Formula  Symmetry  Case  Method  Remark  Result
monoclinic FePN₃  P2₁/c  -  ML-r²SCAN+U  -  elastic tensor component C12 104 GPa
tetragonal In₂Li₃K₃F₁₂  P4/n  -  ML-DFT-r2SCAN  -  phonon free energy at 600 K -101 meV per atom
trigonal Sn₅Ge₃  P3̄  -  ML-DFT-r2SCAN  -  crystal density 5.73 g/cm^3
orthorhombic Y₂SeS₂  Immm  for T = 300 K  ML-r²SCAN+rVV10  -  percentage contribution of tunneling to thermal conductivity 1.2
cubic CoBa₂H₆  Fm3̄m  -  ML-DFT-r2SCAN  -  degree of transport spin polarisation -3 %
K2MgZn2Se4  P-4n2  -  ML-r²SCAN+rVV10 shifted to the HSE06 gap  -  ideal solar cell efficiency for a 0.5 μm thick absorber with direct absorption only 5.2 %
triclinic Na₄Ge₂Se₅  P1̄  -  ML-DD-r²SCANH with spin-orbit coupling  -  energy by which the lowest direct gap exceeds the band gap with the DD-r2SCANH functional 0.035 eV
Mg4Fe4Co3NiP8  I4/mmm  -  ML-DFT-r2SCAN  -  energy gain of the FM state over the most stable alternative spin configuration -4 meV per magnetic atom
rhombohedral La₂SeS₂  R3̄m  -  ML-r²SCAN+rVV10 and r²SCAN  -  highest LO frequency of the IR-active modes 299 cm⁻¹
orthorhombic ZrInCuSe₃  Cmcm  Mg replacing Cu  ML-r²SCAN with HSE06 band edges  further charges may be stable  (+/0) defect level below the bottom of the conduction band 0.03 eV
Pm-3m CuAu3(100) on Pnnm In4Se3(010)  -  -  ML-r²SCAN+rVV10 with HSE06 band edges  this method failed a lab check  p-type SBH 0.44 eV
orthorhombic CdMgS₂  Pna2₁  -  ML-r²SCAN shifted to the HSE06 gap  -  long-wavelength refractive index 2.11